Estimated by a model fitted to DFT

ML-predicted r²SCAN+rVV10 predicts that the Pt$_{2}$Ge (10$\bar{1}$0) [P$\bar{6}$2m]/tantalum disilicide (10$\bar{1}$0) [P6$_{4}$22] interface has an interfacial work of separation of 3.76 J m⁻².

ML-predicted r²SCAN+rVV10 gives the niobium nitride (10$\bar{1}$2) [P$\bar{6}$m2]/niobium disilicide (0001) [P6$_{2}$22] interface an interfacial work of separation of 3.65 J m⁻².

ML-predicted r²SCAN+rVV10 predicts that Fm-3m Au(110) on Im-3m Mo(110) has an interfacial work of separation of 3.49 J m⁻².

ML-predicted r²SCAN+rVV10 predicts that the copper aluminum disulfide (110) [I$\bar{4}$2d]/scandium(III) sulfide (001) [Fddd] interface has an interfacial work of separation of 1.33 J m⁻².

ML-predicted r²SCAN+rVV10 gives I-4 ZnAl2Se4(100) on I4/mcm BaTe2(101) an interfacial work of separation of 0.4 J m⁻².

ML-predicted r²SCAN+rVV10 gives Pm-3m KMgH3(100) on F-43m GaP(100) an interfacial work of separation of 0.98 J m⁻².

ML-predicted r²SCAN+rVV10 predicts that the copper gallium diselenide (101) [I$\bar{4}$2d]/copper aluminum oxide (01$\bar{1}$2) [R$\bar{3}$m] interface has an interfacial work of separation of 0.76 J m⁻².

ML-predicted r²SCAN+rVV10 predicts that the Co$_{2}$MnGa (111) [Fm$\bar{3}$m]/niobium nitride (10$\bar{1}$1) [P$\bar{6}$m2] interface has an interfacial work of separation of 4.28 J m⁻².

ML-predicted r²SCAN+rVV10 gives I4/mmm SrGa4(101) on Pm-3m YPt3(100) an interfacial work of separation of 3.82 J m⁻².

ML-predicted r²SCAN+rVV10 gives I-4 ZnGa2Se4(100) on I-4 ZnGa2S4(100) an interfacial work of separation of 1.49 J m⁻².

ML-predicted r²SCAN+rVV10 predicts that the RbO (011) [Immm]/aluminum phosphate (10$\bar{1}$0) [P3$_{1}$21] interface has an interfacial work of separation of 0.63 J m⁻².

ML-predicted r²SCAN+rVV10 predicts that the palladium monogermanide (101) [Pnma]/chrome carbide (001) [Pnma] interface has an interfacial work of separation of 3.25 J m⁻².

ML-predicted r²SCAN+rVV10 gives the iron monostannide (0001) [P6/mmm]/tin monoxide (001) [P4/nmm] interface (remark: this method failed a lab check: work of separation) an interfacial work of separation of 1.16 J m⁻².

ML-predicted r²SCAN+rVV10 predicts that the Zr$_{5}$Te$_{4}$ (110) [I4/m]/La$_{2}$BiO$_{2}$ (101) [I4/mmm] interface has an interfacial work of separation of 1.01 J m⁻².

ML-predicted r²SCAN+rVV10 gives Fm-3m NiSi2(110) on I4/mcm Mo2B(101) an interfacial work of separation of 4.19 J m⁻².

ML-predicted r²SCAN+rVV10 predicts that the Hf$_{3}$Al$_{3}$C$_{5}$ (0001) [P6$_{3}$/mmc]/lutetium phosphate (110) [I4$_{1}$/amd] interface (remark: this method failed a lab check: work of separation) has an interfacial work of separation of 1.79 J m⁻².